Properties predicted by machine learning for known or invented materials (not first-principles results)

With ML-r²SCAN+rVV10, we obtain for the (0001) surface plane of rhombohedral potassium thulium telluride KTmTe<sub>2</sub> [R-3m] (from the bulk band edges) (remark: 4f levels left out) an IP of 1.85 eV. Calculations on the (0 1 0) surface plane of orthorhombic barium calcium zinc arsenide BaCaZnAs<sub>2</sub> [Cmc2<sub>1</sub>] (from the bulk band edges) with ML-HSE06 yield an IP of 2.59 eV. Calculations on the (10-11) surface plane of trigonal calcium vanadium tungsten sulfide CaV<sub>2</sub>W<sub>4</sub>S<sub>12</sub> [P-31m] (from the bulk band edges) with ML-HSE06 yield an IP of 5.52 eV. With ML-r2SCAN, we obtain for the (10-10) surface plane of hexagonal RaP<sub>2</sub>PbS<sub>6</sub>O<sub>2</sub> [P6<sub>3</sub>] (from the bulk band edges) an IP of 6.09 eV. Calculations on the (210) surface of Zn8Te7S [F-43m] (from the bulk band edges) with ML-r²SCAN+rVV10 yield an IP of 5.50 eV. With ML-r²SCAN+U, we obtain for the (1 0 0) surface plane of monoclinic strontium lanthanum cobalt oxide Sr<sub>2</sub>LaCoO<sub>5</sub> [P2<sub>1</sub>/m] (from the bulk band edges) an IP of 4.07 eV. Calculations on the (0 0 1) surface plane of orthorhombic Ba<sub>2</sub>Ca<sub>2</sub>As<sub>2</sub>Se [Cmcm] (from the bulk band edges) with ML-r2SCAN yield an IP of 3.07 eV. With ML-HSE06, we obtain for the (1 0 0) surface plane of monoclinic sodium chromium neptunium selenide Na<sub>3</sub>Cr<sub>2</sub>NpSe<sub>6</sub> [C2/m] (from the bulk band edges) an IP of 4.72 eV. Calculations on the (0 1 0) surface plane of triclinic cesium chromium oxide Cs<sub>2</sub>Cr<sub>2</sub>O<sub>7</sub> [P-1] (from the bulk band edges) with ML-HSE06 yield an IP of 7.85 eV. With ML-HSE06, we obtain for the (1 0 0) surface plane of monoclinic AuSbS [P2<sub>1</sub>/c] (from the bulk band edges) an IP of 5.20 eV. Calculations on the (0001) surface plane of NASICON-type BaZr<sub>4</sub>(PO<sub>4</sub>)<sub>6</sub> (from the bulk band edges) with ML-r2SCAN yield an IP of 8.14 eV. With ML-HSE06, we obtain for the (11-20) surface plane of hexagonal Ba<sub>3</sub>ScCl<sub>3</sub>F<sub>6</sub> [P6<sub>3</sub>/m] (from the bulk band edges) an IP of 7.52 eV. Calculations on the (1 0 0) surface plane of monoclinic lanthanum phosphide LaP<sub>5</sub> [P2<sub>1</sub>/m] (from the bulk band edges) with ML-HSE06 yield an IP of 4.19 eV. With ML-HSE06, we obtain for the (0 1 0) surface plane of orthorhombic GeAs<sub>2</sub> [Pbam] (from the bulk band edges) an IP of 5.23 eV. Calculations on the (0 0 1) surface plane of orthorhombic barium magnesium oxide BaMgO<sub>2</sub> [Pnma] (from the bulk band edges) with ML-HSE06 yield an IP of 6.21 eV. Calculations on hexagonal SnCuY3Se7(10-10) surface [P63] (from the bulk band edges) with ML-r²SCAN+rVV10 yield an IP of 5.66 eV. With ML-r²SCAN+rVV10, we obtain for the (1 3 0) surface plane of orthorhombic gallium aluminum selenide GaAlSe<sub>3</sub> [Cmc2<sub>1</sub>] (from the bulk band edges) an IP of 6.23 eV. Calculations on the (0 0 1) surface plane of orthorhombic silver selenide AgSe [Pbca] (from the bulk band edges) with ML-HSE06 yield an IP of 5.58 eV. Calculations on the (013) surface of BaAlF5 [P212121] (from the bulk band edges) with ML-HSE06 yield an IP of 10.31 eV. With ML-HSE06, we obtain for the (01-15) surface plane of rhombohedral ZnInAsSe [R3m] (from the bulk band edges) an IP of 5.35 eV. With ML-HSE06, we obtain for the (3 0 -1) surface plane of monoclinic Zn<sub>2</sub>Si<sub>2</sub>As<sub>3</sub>P [C2] (from the bulk band edges) an IP of 5.55 eV. With ML-HSE06, we obtain for the (13-1) surface of KGeNbO5 [C2/c] (from the bulk band edges) an IP of 8.16 eV. With ML-HSE06, we obtain for the (1 1 0) surface plane of orthorhombic La<sub>4</sub>O<sub>4</sub>Te<sub>3</sub> [Amm2] (from the bulk band edges) an IP of 4.53 eV. Calculations on the (010) surface of AuGaI3Br [P1] (from the bulk band edges) with ML-r²SCAN+rVV10 yield an IP of 6.31 eV. Calculations on the (1 0 1) surface plane of tetragonal rubidium silver oxide RbAgO [I4/mmm] (from the bulk band edges) with ML-HSE06 yield an IP of 3.58 eV. Calculations on the (1 1 1) surface plane of monoclinic In<sub>4</sub>SnSb<sub>2</sub>Se [C2] (from the bulk band edges) with ML-HSE06 yield an IP of 4.76 eV. Calculations on the (1 1 0) surface plane of monoclinic barium zinc selenide Ba<sub>2</sub>ZnSe<sub>3</sub> [C2/c] (from the bulk band edges) with ML-r2SCAN yield an IP of 4.60 eV. Calculations on the (14-50) surface plane of rhombohedral K<sub>3</sub>VSb<sub>2</sub>O<sub>9</sub> [R-3] (from the bulk band edges) with ML-r²SCAN+U yield an IP of 6.25 eV. Calculations on the (10-11) surface plane of rhombohedral Na<sub>2</sub>InSbS<sub>4</sub> [R-3m] (from the bulk band edges) with ML-HSE06 yield an IP of 4.65 eV. With ML-HSE06, we obtain for the (1 0 0) surface plane of monoclinic Ba<sub>2</sub>Ca(BO<sub>3</sub>)<sub>2</sub> [Cm] (from the bulk band edges) an IP of 5.84 eV. Calculations on the (0 0 1) surface plane of stannite-type Cu<sub>2</sub>FeSnSe<sub>4</sub> (from the bulk band edges) with ML-r2SCAN yield an IP of 4.91 eV. Calculations on the (160) surface of Ga(NH3)F3 [Aem2] (from the bulk band edges) with ML-HSE06 yield an IP of 10.25 eV.